Lu2O2Te (I4/mmm) | ML-DFT (r2SCAN) | modulus of rigidity 44 GPa
LiBeP (P4/nmm) | ML-DFT (r2SCAN) | modulus of rigidity 48 GPa